Output of a DFT surrogate.

amorphous Zr65P20N15 | ML-DFT (r2SCAN) (remark: a learned potential made the glass) | average CN 10.8
Sn3CdS7 (#216) | ML-r2SCAN+U | mean atomic volume 23.9 A^3/atom
AgLuS2 (R-3m) | ML-DFT (r2SCAN) | crystallographic density Dx 6.26 g/cc
PbMgY2O6 (#14), at 300 K | ML-r2SCAN+U | constant-volume heat capacity 2.67 MJ/(m³ K)